Y2NiGeO6 (P1) | ML-r2SCAN+U | maximum local magnetic moment 1.69 μB
Na2KBr3 (P-3m1) | ML-r2SCAN + spin-orbit coupling | hole-band spin splitting 0.00 meV